Predictions of a model fitted to DFT

| compound | space group | functional | result |
|---|---|---|---|
| Pmmn TaNi3(100) on P-6m2 NbN(10-11) | - | ML-r2SCAN+rVV10 | contact potential difference Φ(TaNi3) − Φ(NbN) 1.20 eV |
| Mn5SbP6O24 | P1 | ML-r2SCAN+U | net spin moment 0.042 μ_B/atom |
| Mn5V4Rh | P4/mmm | ML-r2SCAN | mean imaginary part of the interband dielectric function from 800 to 2500 nm 31.9 |
| TiNiCa3O6 | R-3c | ML-r2SCAN+U | heat capacity per unit mass at constant volume and 298 K 0.679 J/(g K) |
| Nb3TaSe2 | C2/m | ML-r2SCAN | Young's modulus (Y) 155 GPa |
| Co4AuSe2S | P2/m | ML-r2SCAN | L* 78.3 |
| RhNdSe3 | Pnma | ML-r2SCAN | Debye temperature θD 285 K |
| Pd4Co3Fe | Pmma | ML-r2SCAN | DOS at the Fermi level 0.577 per eV per atom |